orthorhombic Ge1 La2 Pd5 [Imm2, #44] / ML-r²SCAN / plasmonic quality −ε1/ε2 at 633 nm 0.04
MgInTe2Ir2 [I-42m] / ML-r²SCAN / plasmonic quality −ε1/ε2 at 633 nm 0.03
orthorhombic Cu4 Pd4 Sc3 [Immm, #71] / ML-r²SCAN / plasmonic quality −ε1/ε2 at 633 nm 0.15
rhombohedral Cu2 Sr1 Zr1 [R3m, #160] / ML-r2SCAN+rVV10 / plasmonic quality −ε1/ε2 at 633 nm 0.25